# Neural-network predictions for known or invented materials

Compound	Space group	Method	Surface formation energy [J/m2]
Sc2Mn2Mo3Os3(001) slab	#63	ML-r2SCAN	2.4
Si3TiPt4(110) slab	#229	ML-r2SCAN	0.7
Ag3Ca2O(130) slab	#63	ML-r2SCAN+rVV10	0.9
Sc4S3(310) slab	#220	ML-r2SCAN	1.1